Properties predicted by machine learning for known or invented materials (not simulated directly)

When triclinic Ag3Au7Ga2 (space group P-1) is calculated with ML-DFT-r2SCAN, the figure of merit ρλ along the optimal transport axis is 12 ×10⁻¹⁶ Ω m².
When orthorhombic Sr7Zn18Ag17Pd5 (space group Cmmm) is calculated with ML-DFT-r2SCAN, the figure of merit ρλ along the optimal transport axis is 13 ×10⁻¹⁶ Ω m².
When orthorhombic Lu3Cu3P8 (space group Immm) is calculated with ML-DFT-r2SCAN, the figure of merit ρλ along the optimal transport axis is 31 ×10⁻¹⁶ Ω m².
When orthorhombic Mg8Zn2Ga3 (space group Cmmm) is calculated with ML-DFT-r2SCAN, the figure of merit ρλ along the optimal transport axis is 14 ×10⁻¹⁶ Ω m².
We ran ML-DFT-r2SCAN on monoclinic YMg3As2 (space group C2/m) and found that its figure of merit ρλ along the optimal transport axis is 26 ×10⁻¹⁶ Ω m².
When monoclinic NbMnFe4 (space group P2/c) is calculated with ML-DFT-r2SCAN, the figure of merit ρλ along the optimal transport axis is 15 ×10⁻¹⁶ Ω m².
When AuMg (space group P21/m) is calculated with ML-DFT-r2SCAN, the figure of merit ρλ along the optimal transport axis is 10 ×10⁻¹⁶ Ω m².
We ran ML-DFT-r2SCAN on tetragonal RhPt2Pd (space group P4/mmm) and found that its figure of merit ρλ along the optimal transport axis is 5.2 ×10⁻¹⁶ Ω m².